ML estimates

ML-r2SCAN, quasi-harmonic to first order predicts that B₂HfTa₂ in P4/mbm has a mean linear thermal expansion coefficient at 300 K from r2SCAN of 5.5 10⁻⁶/K. ML-r2SCAN, quasi-harmonic to first order gives Co3Zn2Ge2 in Cmmm a mean linear thermal expansion coefficient at 300 K from r2SCAN of 14.4 10⁻⁶/K. ML-r2SCAN, quasi-harmonic to first order predicts that BLaO₅Zr in P3₁ has a mean linear thermal expansion coefficient at 300 K from r2SCAN of 6.3 10⁻⁶/K. ML-r2SCAN, quasi-harmonic to first order predicts that Cu₄MoO₅ in P4₂nm has a mean linear thermal expansion coefficient at 300 K from r2SCAN of 8.1 10⁻⁶/K.